BaCO₃ [No. 62], point defect Na_Ba by ML-r²SCAN with HSE06 band edges (remark: further charges may be stable) -> acceptor level (0/1−) above Ev 1.63 eV
Tc3Ni on amorphous Al2O3 by ML-r2SCAN (remark: a learned potential made the glass; this method failed a lab check) -> Φm,eff 4.31 eV
Sr4Pt2Ag [Cm], (20-1) surface by ML-r2SCAN -> work function φ 2.62 eV
In₀.₀₆₂₅Al₀.₉₃₇₅As₀.₁₈₇₅Sb₀.₈₁₂₅/In₀.₁₈₇₅Al₀.₈₁₂₅As₀.₁₈₇₅Sb₀.₈₁₂₅ heterojunction, pseudomorphic on GaSb(001) by ML-HSE06 with spin–orbit coupling (remark: this method failed a lab check) -> conduction band offset (second layer relative to the first layer) 0.06 eV
YCu₅(0001) [P6/mmm]/Mg₄Nb₂O₉(0001) [P-3c1] contact by ML-r²SCAN+rVV10 with HSE06 band edges (remark: this method failed a lab check) -> n-type SBH 0.56 eV
amorphous Ni64Te29Hf7 oxide by ML-r²SCAN+rVV10 (remark: a learned potential made the glass) -> density ρ 5.94 g/cc
Sr(ClO3)2 [Fdd2], (010) surface by ML-r2SCAN -> ionization energy 7.56 eV
63.2Al₂O₃–29.1TeO₂–7.7La₂O₃ glass (mol%) by ML-r2SCAN (remark: a learned potential made the glass) -> estimated Eg (with band tails) 3.35 eV